Estimated by a model fitted to DFT

Q: What does estimated HSE06 give for the La_Ga-P_N complex in wurtzite GaN?
A: The energy lowering upon pairing, La_Ga(0) + P_N(0) → La_Ga–P_N(0) is -0.38 eV.

Q: What does surrogate HSE06 give for one F atom in an interstitial position and the Be_i defect on neighbouring sites in monoclinic HfO2?
A: The complex binding energy with E_F at mid-gap is 0.99 eV.

Task: estimate the ML-estimated HSE06 result for a complex of a single Fe interstitial and the Lu_Al substitutional defect at nearest-neighbour separation in θ-Al2O3.
Answer: binding energy of the 0 complex 0.37 eV

Q: What does ML-estimated HSE06 give for Al substituting for Zr next to substitutional Sr on the Zr sublattice in HfZrO4 (space group Pc) (an ordered alloy)?
A: The binding energy (positive if they attract) (between neutral defects) is 1.36 eV.

Q: What does ML-HSE06 give for Ga replacing a Ge atom beside C replacing an O atom in α-quartz GeO2 (space group P3121)?
A: The binding energy (Fermi level at the conduction band's bottom) is -1.6 eV.

Task: estimate the surrogate HSE06 result for a complex of barium at a zirconium site and calcium substituting for zirconium in monoclinic ZrO2 (space group P21/c).
Answer: binding energy when E_F lies at the conduction band's bottom -0.45 eV

Task: estimate the ML-predicted HSE06 result for the B_Si-Sn_Si complex in 3C-SiC (space group F-43m).
Answer: stabilization energy of the pair in B_Si(-1) + Sn_Si(0) → B_Si–Sn_Si(-1) 0.14 eV